Estimated by a model fitted to DFT

| crystal | symmetry | case | theory | migration barrier [eV] |
|---|---|---|---|---|
| SiC | F-43m | In migration by the vacancy mechanism, 3C, on Si's site, paired with a vacancy of Si, charge 0 | ML-estimated HSE | 6.46 |